These calculated values have been blurred a little, so none is exact.

The value we adopt for the approximate r2SCAN+rVV10 with HSE06 band edges n-type barrier height of orthorhombic Ba2ZnBi2 (110) contacted by rhombohedral Pt2Te3 (0001) (remark: this method failed a lab check: a barrier's change between two metals on one substrate) is 1.0 eV.
The band offset shift (Al0.5Ga0.5As − GaAs) for In in place of Al or Ga at the interface of Al0.5Ga0.5As on GaAs(001) (1.56×10¹⁴ per cm²), according to approximate DFT-HSE06, is about 0.00 eV.
Method: approximate DFT-r2SCAN; property: migration barrier for 3D percolation; structure: diffusion of interstitial palladium in corundum Al2O3 (doubly positive, unpaired electrons: 2) (remark: If the spin changes on the way, to 0 unpaired electrons, the barrier in r2SCAN could be as low as 2.42 eV; If the spin changes on the way, to 0 unpaired electrons, the barrier in HSE06 could be as low as 2.41 eV); value: about 3.38 eV.
If you need the E_v(Mo0.25W0.75Se2) - E_v(WTe2) for a WTe2/W0.75Mo0.25Se2 heterobilayer (remark: this method failed a lab check: barrier for holes), approximate r2SCAN+rVV10 with HSE06 band edges gives -1.01 eV.
Turning to silicon contacted by amorphous Ti0.50Si0.50 (sample 11) with In in place of Si at site 1 of plane 3 (4 neighboring Si atoms), the approximate r2SCAN (VASP, unrelaxed, k points: 4, spin orbit: False) ΔE_seg (bulk reference) amounts to -0.62 eV.
Question: For the vacancy-germanium pair (Vac_O–Ge_Al) in α-Al2O3 (R-3c, #167) (remark: Ge_Al–v_O can rearrange into a lower defect), what is the trap level E_t − E_v (−/2−) in approximate DFT-r2SCAN? Answer: about 5.87 eV.
Modelling substitutional Zn on the Al or Ga site at the AlN/GaN(0001) heterointerface (2D concentration of 2.85×10¹⁴ atoms per cm²) with approximate DFT-HSE06, one finds that the relative energy (Al site in bulk-like AlN vs. main interface site) is about 0.14 eV.
The ΔSBH for electrons that approximate r2SCAN (VASP, relaxed, spin orbit: False) assigns to substitutional Sb on Si site 1 (2 Ge and 2 Si neighbors) in layer 3 of the a-Ti0.50(Si,Ge)0.50/Si0.5Ge0.5 interface (sample 1) is -0.44 eV.
The E_v(AlAs0.625Sb0.375) - E_v(In0.3125Al0.6875As) for the AlSb0.375As0.625–Al0.6875In0.3125As heterointerface grown on InP(001), according to approximate HSE06 with spin–orbit coupling, is about 0.30 eV.
For an interfacial B impurity occupying the Al, Ga or In site in the In0.5Al0.5P-on-In0.5Ga0.5P(001) heterostructure (2D concentration of 1.55×10¹⁴ atoms per cm²), the energy to transfer the dopant from the In0.5Al0.5P interior to the interface at the approximate DFT-HSE06 level of theory is -0.09 eV.
System: a W (110)/ZrC (110) stack; functional: approximate r2SCAN+rVV10; interfacial cleavage energy: about 4.75 J m-2.
The predicted E_bind (neutral defects, positive = bound) for C on Si's site next to N on C's site in 3C-SiC (F-43m), using approximate DFT-HSE06, is about 0.8 eV.
Note that the approximate DFT-r2SCAN energy at the substitutional site in the third Si atomic layer relative to the main interface site for an interfacial Pb_Ge or Pb_Si defect in the Si0.75Ge0.25/Si(001) heterostructure (2D concentration of 1.69×10¹⁴ atoms per cm²) (remark: the alloy is an ordered stand-in) is 0.0 eV.
When the Al0.25Ga0.75As/GaAs(001) heterojunction with an interfacial Bi_As defect (2D concentration of 1.56×10¹⁴ atoms per cm²) is treated with approximate DFT-HSE06, the impurity energy difference (Al0.25Ga0.75As bulk minus GaAs bulk) is 0.08 eV.
What does approximate dielectric-dependent hybrid with spin–orbit coupling give for the E_c(β-Ga2O3) - E_c(β-AlGaO3) of the β-AlGaO3–β-Ga2O3 heterointerface grown on β-Ga2O3(001)? about -0.7 eV.
Approximate r2SCAN+rVV10 energy per unit area to separate the interface into unrelaxed slabs for single-layer MoSSe (S side down) contacted by Nb (110): about 2.01 J m-2.
